Estimated by a model fitted to DFT

Calculations on Pd (111) deposited on C40-type VSi2 (0001) with ML-estimated r2SCAN+rVV10 (remark: this method has passed no lab check, and failed one on pairs that react) yield an interfacial work of separation of 4.43 J m-2.

Calculations on Pm-3m NbRh3(100) on Pnma Sr2Sn(001) with ML-estimated r2SCAN+rVV10 (remark: this method failed a lab check: work of separation) yield an interfacial work of separation of 2.49 J m-2.